Calculated results with some random noise added

Formula & Symmetry & System & Theory & Remark & Result \\
\hline
hexagonal WS$_2$ & P6$_3$/mmc & H$_\text{i}$ diffusion, bulk 2H, 1- charge state & approximate r2SCAN meta-GGA & r2SCAN's barrier changed by -0.10 eV from the smaller supercell to the larger, so it may not be converged in the cell's size & migration energy barrier E$_m$ parallel to the (0 0 1) plane 0.22 eV \\
hexagonal SiC & P6$_3$mc & migration of the Se$_\text{Si}$–v$_\text{Si}$ pair, 4H, 2- charge state & approximate HSE06 hybrid DFT & - & migration energy barrier E$_m$ parallel to the (0 0 1) plane 5.11 eV \\
YF3 & Pnma & B migration by the interstitial mechanism, orthorhombic, charge +3 & approximate r2SCAN meta-GGA & - & energy barrier for migration along [0 1 0] 0.76 eV \\
trigonal La$_2$O$_3$ & P$\bar{3}$m1 & Na$_\text{i}$ diffusion, hexagonal, 1+ charge state & approximate r2SCAN meta-GGA & - & migration energy barrier E$_m$ parallel to the (0 0 1) plane 1.61 eV \\
tetragonal HfSiO$_4$ & I4$_1$/amd & Ag$_\text{i}$ diffusion, zircon-type, 1+ charge state & approximate r2SCAN meta-GGA & - & energy barrier for migration along [0 0 1] 0.34 eV \\
hexagonal BeO & P6$_3$mc & Mg$_\text{i}$ diffusion, wurtzite, 2+ charge state & approximate HSE06 hybrid DFT & In r2SCAN a form with the displaced host atom further from the guest, or the host further rearranged, lies up to 0.2 eV below the lowest compact form & migration energy barrier E$_m$ parallel to the (0 0 1) plane 0.89 eV \\
AlAs & F-43m & Ti migration by the vacancy mechanism, zinc-blende, on Al's site, paired with a vacancy of Al, charge -2 & approximate r2SCAN meta-GGA & - & 3D migration energy barrier E$_m$ 1.59 eV \\
GaP & F-43m & Sn migration by the vacancy mechanism, zinc-blende, on Ga's site, paired with a vacancy of Ga, charge -2 & approximate r2SCAN meta-GGA & - & 3D migration energy barrier E$_m$ 2.37 eV \\